Estimates, from a fitted model

Columns: ML-estimated high-frequency dielectric constant; ML-estimated highest phonon frequency [cm⁻¹]; ML-estimated Debye temperature [kelvin]; ML-estimated formation energy [eV/atom]; ML-estimated bulk modulus [gigapascals]
K$_3$DyBr$_6$ = 2.74, 198, 144, -2.10, 13.6
K3NbS4 = 3.79, 450, 201, -1.40, 19.2
Pm$\bar{3}$m MgV$_2$Pb$_3$O$_9$ = 5.1, 877, 306, -2.09, 69
CsMgF$_3$ = 2.07, 460, 324, -3.56, 44.4
HfCl$_2$ = 7.3, 331, 236, -1.79, 46.2
Rb0.6K0.4F = 1.93, 205, 260, -2.91, 29.6
R$\bar{3}$m ZrNF = 5.2, 665, 516, -2.81, 157
Al$_{0.72}$In$_{0.28}$As = 8.9, 366, 334, -0.51, 71